Surrogate-model predictions

formula, method, remark, result
tetragonal MnPd(001)/L12 ThRh3(100) interface, estimated r2SCAN+rVV10, -, work per unit area to separate the interface into two free surfaces 5.55 J m-2
orthorhombic Pt2Ge3(100)/orthorhombic Na2PtO2(011) interface, estimated r2SCAN+rVV10, this method failed a lab check: work of separation, work per unit area to separate the interface into two free surfaces 0.88 J m-2
trigonal Sb2Te(0001)/tetragonal CoPt(100) interface, estimated r2SCAN+rVV10, -, work per unit area to separate the interface into two free surfaces 2.25 J m-2
tetragonal TiH2(101)/wolframite InNbO4(010) interface, estimated r2SCAN+rVV10, this method failed a lab check: work of separation, work per unit area to separate the interface into two free surfaces 1.58 J m-2
413 MAX phase AlTi4N3(0001)/rhombohedral Al2O3(0001) interface, estimated r2SCAN+rVV10, this method failed a lab check: work of separation, work per unit area to separate the interface into two free surfaces 1.64 J m-2
K(110) coating on Ta-terminated TaN(10−11) (tungsten carbide type), estimated r2SCAN+rVV10, "this method has passed no lab check, and failed one on pairs that react", reversible work per unit area to separate the interface into two free surfaces 0.95 J m-2
orthorhombic CaTiO3(001)/orthorhombic PtO2(100) interface, estimated r2SCAN+rVV10, -, work per unit area to separate the interface into two free surfaces 2.22 J m-2
cubic CoAl(111)/orthorhombic PdGe(111) interface, estimated r2SCAN+rVV10, -, work per unit area to separate the interface into two free surfaces 4 J m-2
fcc Al(100)/cubic SrTl(111) interface, estimated r2SCAN+rVV10, -, work per unit area to separate the interface into two free surfaces 1.5 J m-2
R3m MoS2(0001) on R-3 ZnPdF6(0001), estimated r2SCAN+rVV10, -, work per unit area to separate the interface into two free surfaces 0.42 J m-2
fcc Al(111)/bcc Cr(110) interface, estimated r2SCAN+rVV10, -, work per unit area to separate the interface into two free surfaces 3.83 J m-2
C40 NbGe2(10-10)/tetragonal Pt3Ge(101) interface, estimated r2SCAN+rVV10, -, work per unit area to separate the interface into two free surfaces 3.09 J m-2
C15 YRh2(100)/tetragonal RbAlF4(001) interface, estimated r2SCAN+rVV10, this method failed a lab check: work of separation, work per unit area to separate the interface into two free surfaces 0.45 J m-2
cubic Laves phase PrPt2(111)/hexagonal Ta2GaC(0001) interface, estimated r2SCAN+rVV10, -, work per unit area to separate the interface into two free surfaces 3.89 J m-2
orthorhombic NiGe(101)/hexagonal Sc5Si3(0001) interface, estimated r2SCAN+rVV10, -, work per unit area to separate the interface into two free surfaces 3.05 J m-2
cubic VN(100)/tetragonal Ti5Si4(001) interface, estimated r2SCAN+rVV10, -, work per unit area to separate the interface into two free surfaces 3 J m-2
tetragonal MoO2(101)/rhombohedral RbTmS2(10-14) interface, estimated r2SCAN+rVV10, this method failed a lab check: work of separation, work per unit area to separate the interface into two free surfaces 1.01 J m-2
cubic TiC(100)/tetragonal Na2HgO2(001) interface, estimated r2SCAN+rVV10, this method failed a lab check: work of separation, work per unit area to separate the interface into two free surfaces 0.42 J m-2
cubic TiRu(111)/hexagonal Hf2S(0001) interface, estimated r2SCAN+rVV10, -, work per unit area to separate the interface into two free surfaces 4.8 J m-2
hexagonal CrSb(10-10)/tetragonal YSi2(103) interface, estimated r2SCAN+rVV10, -, work per unit area to separate the interface into two free surfaces 1.52 J m-2
fcc Pd(110)/antiperovskite Sr3BiN(110) interface, estimated r2SCAN+rVV10, this method failed a lab check: work of separation, work per unit area to separate the interface into two free surfaces 2.34 J m-2
cubic YP(100)/orthorhombic PtSi(011) interface, estimated r2SCAN+rVV10, -, work per unit area to separate the interface into two free surfaces 1.38 J m-2
MoSi2-type TaNi2(110)/hexagonal BaAg5(0001) interface, estimated r2SCAN+rVV10, -, work per unit area to separate the interface into two free surfaces 2.57 J m-2
P63/mmc Zn(10-10) on R-3c AlF3(01-12), estimated r2SCAN+rVV10, this method failed a lab check: work of separation, work per unit area to separate the interface into two free surfaces 0.36 J m-2